Machine-learning estimates, not calculations

sinoite (Si₂N₂O), complex of iron at an interstitial site and vanadium at an interstitial site
functional: estimated HSE06
pairing energy for Feᵢ× + vanadiumᵢ× -> (Feᵢ–vanadiumᵢ)× (positive means attraction): 1.05 eV

zinc-blende SiGe (F-43m), S on Ge's site next to interstitial Li, an ordered alloy
functional: estimated HSE06
pairing energy for neutral pair from neutral constituents (positive means attraction): 0.66 eV

monoclinic HfO₂, complex of a substitutional lithium impurity at the hafnium site and a substitutional tellurium impurity at the oxygen site (Li_Hf–Te_O)
functional: estimated HSE06
pairing energy for Fermi level at the conduction band minimum (positive means attraction): 1.23 eV

4H-SiC (P63mc), Be on Si's site next to interstitial N
functional: ML-predicted HSE06
pairing energy for Be_Si′′ + Nᵢ× -> (Be_Si–Nᵢ)′′ (positive means attraction): 0.95 eV

ordered Hf₀.₅Zr₀.₅O₂ (Pc), complex of iron at an interstitial site and hydrogen at an interstitial site (Feᵢ–Hᵢ), an ordered alloy
functional: ML-estimated HSE06
pairing energy for Feᵢ′′ + Hᵢ′ -> (Feᵢ–Hᵢ)′′′ (positive means attraction): 0.34 eV

c-BN, complex of a substitutional calcium impurity at the boron site and a substitutional magnesium impurity at the boron site (Ca_B–Mg_B)
functional: ML-predicted HSE06
pairing energy for Ca_B• + Mg_B× -> (Ca_B–Mg_B)• (positive means attraction): 1.49 eV

c-Si, complex of manganese at an interstitial site and interstitial silicon (Mnᵢ–Siᵢ)
functional: ML-estimated HSE06
pairing energy for neutral pair from neutral constituents (positive means attraction): 2.36 eV

beta-Ga2O3 (C2/m), As on Ga's site next to Ca on Ga's site
functional: surrogate HSE06
pairing energy for neutral pair from neutral constituents (positive means attraction): 2.66 eV

bixbyite In₂O₃ (Ia3̄), complex of a substitutional carbon impurity at the indium site and carbon at an interstitial site (C_In–Cᵢ)
functional: ML-HSE06
pairing energy for neutral pair from neutral constituents (positive means attraction): 3.23 eV

zinc-blende ZnSe (F-43m), Cu on Zn's site next to Zr on Zn's site
functional: estimated HSE06
pairing energy for Cu_Zn′ + Zr_Zn• -> (Cu_Zn–Zr_Zn)× (positive means attraction): 0.5 eV

α-Al₂O₃ (R3̄c), complex of a substitutional carbon impurity at the aluminum site and a substitutional iron impurity at the aluminum site (C_Al–Fe_Al)
functional: ML-predicted HSE06
pairing energy for Fermi level at the conduction band minimum (positive means attraction): 0.77 eV

rutile SnO2 (P42/mnm), Re on Sn's site next to Sb on Sn's site
functional: estimated HSE06
pairing energy for neutral pair from neutral constituents (positive means attraction): -0.27 eV

monoclinic ZrO₂ (P2₁/c), complex of a substitutional molybdenum impurity at the zirconium site and a substitutional nitrogen impurity at the oxygen site (Mo_Zr–N_O)
functional: ML-HSE06
pairing energy for Mo_Zr•• + N_O••••• -> (Mo_Zr–N_O)••••••• (positive means attraction): -1.69 eV

wurtzite AlN (P63mc), Hf on Al's site next to interstitial Li
functional: estimated HSE06
pairing energy for Fermi level at the conduction band minimum (positive means attraction): 1.55 eV

B1 MgO, complex of a substitutional gallium impurity at the magnesium site and a substitutional zinc impurity at the magnesium site (Ga_Mg–Zn_Mg)
functional: estimated HSE06
pairing energy for neutral pair from neutral constituents (positive means attraction): 0.2 eV

ZnGaInO₄ (P2/m), complex of a substitutional bromine impurity at the oxygen site and interstitial indium (Br_O–Inᵢ), an ordered alloy
functional: ML-HSE06
pairing energy for Fermi level at the valence band maximum (positive means attraction): -1.2 eV

zinc-blende AlAs (F-43m), F on As's site next to Te on As's site
functional: ML-estimated HSE06
pairing energy for Fermi level in the middle of the gap (positive means attraction): 0.64 eV

C (Fd-3m), Ge on C's site next to interstitial Ni
functional: surrogate HSE06
pairing energy for Fermi level at the valence band maximum (positive means attraction): 0.11 eV

cubic Y₂O₃, complex of a substitutional phosphorus impurity at the oxygen site and a substitutional antimony impurity at the yttrium site (P_O–Sb_Y)
functional: ML-predicted HSE06
pairing energy for Fermi level in the middle of the gap (positive means attraction): 2.26 eV

β-Si3N4 (P63/m), vacancy of N next to a vacancy of Si
functional: surrogate HSE06
pairing energy for Fermi level at the conduction band minimum (positive means attraction): -1.48 eV

molybdenite (MoS₂) (P6₃/mmc), complex of a substitutional germanium impurity at the molybdenum site and potassium at an interstitial site (Ge_Mo–Kᵢ)
functional: ML-estimated HSE06
pairing energy for Ge_Mo′′ + Kᵢ• -> (Ge_Mo–Kᵢ)′ (positive means attraction): 1.02 eV

α-quartz SiO2 (P3221), As on Si's site next to Hf on Si's site
functional: estimated HSE06
pairing energy for Fermi level at the valence band maximum (positive means attraction): 0.26 eV

Ge-I, complex of a substitutional nitrogen dopant and a substitutional phosphorus dopant (N_Ge–P_Ge)
functional: estimated HSE06
pairing energy for Fermi level at the valence band maximum (positive means attraction): 0.42 eV

cubic GaAs, complex of a substitutional aluminum impurity at the gallium site and a substitutional tellurium impurity at the arsenic site (Al_Ga–Te_As)
functional: estimated HSE06
pairing energy for Fermi level in the middle of the gap (positive means attraction): -0.01 eV

C-type Sc₂O₃, complex of beryllium at an interstitial site and hydrogen at an interstitial site (Beᵢ–Hᵢ)
functional: ML-estimated HSE06
pairing energy for Fermi level in the middle of the gap (positive means attraction): -0.37 eV

zinc blende GaP (F4̄3m), complex of a substitutional oxygen impurity at the phosphorus site and a substitutional tin impurity at the gallium site (O_P–Sn_Ga)
functional: ML-estimated HSE06
pairing energy for neutral pair from neutral constituents (positive means attraction): 2.1 eV

CuAu-type In₀.₅Ga₀.₅As, complex of a substitutional nitrogen impurity at the arsenic site and chlorine at an interstitial site (N_As–Clᵢ), an ordered alloy
functional: ML-HSE06
pairing energy for N_As× + Clᵢ• -> (N_As–Clᵢ)• (positive means attraction): 0.78 eV

wurtzite GaN (P6₃mc), complex of a substitutional aluminum impurity at the gallium site and a substitutional niobium impurity at the gallium site (Al_Ga–Nb_Ga)
functional: ML-estimated HSE06
pairing energy for Al_Ga× + Nb_Ga•• -> (Al_Ga–Nb_Ga)•• (positive means attraction): 0 eV

cuprite (Cu₂O), complex of a substitutional lanthanum impurity at the copper site and a substitutional yttrium impurity at the copper site (La_Cu–Y_Cu)
functional: ML-estimated HSE06
pairing energy for neutral pair from neutral constituents (positive means attraction): 0.41 eV

rutile TiO₂ (P4₂/mnm), complex of a substitutional silicon impurity at the titanium site and fluorine at an interstitial site (Si_Ti–Fᵢ)
functional: ML-estimated HSE06
pairing energy for Si_Ti× + Fᵢ′ -> (Si_Ti–Fᵢ)′ (positive means attraction): 0.1 eV